Rough figures, taken from calculations and perturbed at random

We ran approximate HSE06 on Ca on Zr's site next to Cl on O's site in monoclinic ZrO2 and found that its transition level above valence band (-1/-2) is 4.85 eV. When N occupying one As site immediately neighbouring a single S atom replacing As in ZB GaAs is calculated with approximate HSE06 (remark: the host may rearrange around N_As–S_As(-1)), the energy of the +1/-1 transition above the valence band top is 1.05 eV. When an oxygen atom at an interstitial site beside zirconium substituting for hafnium in monoclinic HfO2 (P21/c) is calculated with approximate HSE06, the ε(+2/0) above the valence band maximum is 0.84 eV. We ran approximate HSE06 on a vacant Si site beside a C atom occupying a Si site in α-quartz SiO2 (remark: C_Si–v_Si(-2) has rearranged away from the named sites; the host may rearrange around C_Si–v_Si(-2); C_Si–v_Si(-2) may not be converged; C_Si–v_Si(-3) may not be converged; C_Si–v_Si can rearrange into a lower defect) and found that its transition level for -2/-3 relative to the VBM is 5.23 eV.